| compound | space group | system | method | result |
|---|---|---|---|---|
| CsH<sub>5</sub>O<sub>6</sub>P<sub>2</sub>(100) surface | C2/c | - | an ML model of the study of adsorption in HSE06+D4 (starting from r2SCAN's structures) | adsorption energy ΔE_O calculated with HSE06+D4 3.22 eV |
| Y2InAl2 | Cmmm | (110) surface | ML-r²SCAN | Cl adsorption energy (r2SCAN) -2.58 eV |
| PoS(010) surface | Cccm | - | ML-RPBE | E<sub>ads</sub>(H) from RPBE 0.49 eV |
| Ga<sub>2</sub>GeRh<sub>2</sub>(0001) surface | P-3m1 | - | an ML model of the study of adsorption in HSE06+D4 (starting from r2SCAN+rVV10's structures) | adsorption energy ΔE_C calculated with HSE06+D4 3.69 eV |